ML estimates for possibly hypothetical materials (not simulated directly)

When orthorhombic BaLaAgTeO₂ in Cmcm, orthorhombic is calculated with ML-DFT-HSE06, the ion-clamped dielectric constant is 5.53.
When CoSi₂(110)/ML GeSe is calculated with ML-r²SCAN+rVV10 with HSE06 band edges (remark: this method failed a lab check), the φ_Bn is 1.11 eV.
We ran ML-r²SCAN+rVV10 on a-SiO₂–La₂O₃–PbO (81.5 mol% SiO₂, 8.7 mol% La₂O₃, 9.8 mol% PbO) (remark: a learned potential made the glass) and found that its energy of formation ΔE_f is -3.01 eV atom⁻¹.
When the InAs₀.₉₃₇₅Sb₀.₀₆₂₅/Al₀.₈₇₅Ga₀.₁₂₅Sb heterojunction on AlAs₀.₃₇₅Sb₀.₆₂₅(001) is calculated with ML-HSE06 + spin-orbit coupling (remark: this method failed a lab check), the electron barrier from InAs₀.₉₃₇₅Sb₀.₀₆₂₅ into Al₀.₈₇₅Ga₀.₁₂₅Sb is 1.21 eV.
We ran ML-r²SCAN+rVV10 with HSE06 band edges on monolayer ZrSe3 on Ti2CCl2 (remark: this method failed a lab check) and found that its φ_Bn is 0.41 eV.
We ran ML-DD-RSH-CAM on a Nb self-interstitial in triclinic ScNbO₄ (scandium orthoniobate) in P1̄, triclinic (remark: further charges may be stable) and found that its (0/-) acceptor level above the valence band is 5.20 eV.
We ran ML-r²SCAN+rVV10 on a-HfO₂–SnO₂–In₂O₃ (53.9 mol% HfO₂, 33.7 mol% SnO₂, 12.4 mol% In₂O₃) (remark: a learned potential made the glass) and found that its energy of formation ΔE_f is -2.71 eV atom⁻¹.
We ran ML-r²SCAN+rVV10 on AgInTe₂(001)/BaI₂(001) (remark: this method failed a lab check) and found that its interfacial work of separation is 0.27 J/m2.
When rhombohedral HfGeS₃F₃₂ in R3m, rhombohedral is calculated with ML-r²SCAN+rVV10, the hole eff. mass is 33 m₀.
We ran ML-DFT-HSE06 on a substitutional N impurity at the Se site in tetragonal CuBSe₂ in I4̄2d, tetragonal (remark: further charges may be stable) and found that its (0/-) acceptor level above the valence band is 0.04 eV.
When the In₀.₀₆₂₅Ga₀.₉₃₇₅Sb/Cd₀.₈₇₅Mg₀.₁₂₅S₀.₄₃₇₅Se₀.₅₆₂₅ heterojunction on InAs(001) is calculated with ML-HSE06 + spin-orbit coupling (remark: this method failed a lab check), the hole barrier from In₀.₀₆₂₅Ga₀.₉₃₇₅Sb into Cd₀.₈₇₅Mg₀.₁₂₅S₀.₄₃₇₅Se₀.₅₆₂₅ is 1.71 eV.
We ran ML-HSE06 on a learned potential's paths on Mg migration by the interstitial mechanism in MgSe in Cmmm (charge: 1, path: the easiest) and found that its migration barrier E_m is 0.42 eV.
When tetragonal Zn₄SbTe₂I in I4̄2m, tetragonal is calculated with ML-DFT-HSE06, the predicted band gap is 1.95 eV.
We ran ML-DFT-HSE06 on MnFe4Ni15 in P4/mmm and found that its predicted band gap is 0.00 eV.
When the BiAl₀.₇₅Sc₀.₂₅O₃/BiGa₀.₇₅In₀.₂₅O₃ heterojunction on KNbO₃(001) is calculated with an ML model of a dielectric-dependent hybrid + spin-orbit coupling (remark: this method failed a lab check), the electron barrier from BiAl₀.₇₅Sc₀.₂₅O₃ into BiGa₀.₇₅In₀.₂₅O₃ is 0.56 eV.
When Au(001)/BaWO₄(101) is calculated with ML-r²SCAN+rVV10 with HSE06 band edges, the φ_Bn is 3.65 eV.